SrIn2SnSb4 in I-42m; ML-r2SCAN+rVV10; shear modulus 11 GPa
ErPtSi in Pnma; ML-DFT-r2SCAN; shear modulus 72 GPa
orthorhombic Fe11Co13Si4 in P222, No. 16; ML-DFT-r2SCAN; shear modulus 104 GPa
tetragonal ErBiTe3 in I4/mmm, No. 139; ML-r2SCAN+U+rVV10; shear modulus 20 GPa